Estimates, from a fitted model

compound | ML-estimated band gap [eV]
Na<sub>0.7</sub>Cu<sub>1.1</sub>Se = 1.4
Al3SbP2 = 1.9
P6<sub>3</sub>/mmc Fe<sub>0.9</sub>Co<sub>0.1</sub>AgO<sub>2</sub> = 1.8
CeLiI<sub>4</sub> = 3.1
Na<sub>0.21</sub>K<sub>0.79</sub>Ag<sub>2</sub>PS<sub>4</sub> = 2.9
Na<sub>0.21</sub>Li<sub>0.79</sub>BH<sub>4</sub> = 8.1
CoGe<sub>2</sub>N<sub>2</sub>O<sub>2</sub> = 2.8
Ag<sub>2</sub>Na<sub>0.57</sub>PRb<sub>0.43</sub>S<sub>4</sub> = 2.9
MgCa<sub>2</sub>O<sub>2</sub>Cl<sub>2</sub> = 6.2
Cu<sub>0.5</sub>GeMn<sub>0.525</sub>Fe<sub>1.225</sub>Se<sub>4</sub> = 1.2
HgIn0.08Ga3.92As4Se = 1.0
Cr2W0.25Te0.75O6 = 2.4
Ag<sub>9</sub>K<sub>4</sub>As<sub>4</sub>Se<sub>12</sub> = 1.8
Tm<sub>0.07</sub>Al<sub>0.93</sub>As = 2.1
Bi<sub>0.01</sub>Sc<sub>0.99</sub>BO<sub>3</sub> = 5.8
SrSb<sub>4</sub> = 0.38
B0.64Al0.052In0.078Ga0.23P = 1.9
AlHg<sub>2</sub>AgS<sub>4</sub> = 1.7
DyBSeO<sub>2</sub> = 3.3
Cs<sub>0.5</sub>Rb<sub>0.5</sub>Ag<sub>2</sub>BiS<sub>3</sub> = 1.5
Al0.87Ga0.13As0.559Sb0.441 = 1.6
Fe4Br12Se7S3C4N8 = 2.2
KFeIr<sub>2</sub>O<sub>6</sub> = 0.65
R-3 CrSiTe<sub>2.3</sub>Se<sub>0.7</sub> = 0.51
In<sub>0.18</sub>Ga<sub>0.8</sub>As<sub>0.2</sub>P<sub>0.82</sub> = 2.1
LaMg3P3 = 1.1
MgSnBr6 = 2.8
Sc<sub>2</sub>ZrSeO<sub>7</sub> = 4.8
Hg<sub>3</sub>Na<sub>2</sub>Ge<sub>2</sub>Se<sub>8</sub> = 2.0
In4Bi3S9.99Se0.01 = 1.4
Cs2ZnSi3Te8 (#19) = 1.7
Mg<sub>2</sub>SiS<sub>4</sub> = 4.3